{"compound": "HfTa6Te8", "space_group": "P-3m1, No. 164", "method": "ML-HSE06", "estimated band gap [eV]": 0.00}
{"compound": "ZrNiP", "space_group": "P-6m2, No. 187", "method": "ML-r²SCAN+rVV10", "bulk modulus [GPa]": 189}